These calculated values have been blurred a little, so none is exact

Sn on the Hf sublattice in the first coordination shell of one F atom in an interstitial position in monoclinic HfO2 (P21/c) was studied in approximate HSE06 (remark: Sn_Hf–F_i can rearrange into a lower defect; F_i can rearrange into a lower defect), where its pair binding energy for a Fermi level at the conduction band's bottom equals 0.34 eV. Within approximate HSE06, Al replacing a Zr atom paired with Mg at a Zr site in monoclinic ZrO2 (P21/c) (remark: the host may rearrange around Al_Zr–Mg_Zr(+1); the host may rearrange around Mg_Zr(+1)) is found to have a pair binding energy (Al_Zr(0) + Mg_Zr(+1) → Al_Zr–Mg_Zr(+1)) of 1.18 eV. F at an interstitial site immediately neighbouring the Cd-on-Ga substitution in wurtzite GaN (P63mc) was studied in approximate HSE06 (remark: Cd_Ga–F_i can rearrange into a lower defect; F_i can rearrange into a lower defect), where its binding energy of the complex formed via Cd_Ga(-1) + F_i(+1) → Cd_Ga–F_i(0) equals 0.86 eV.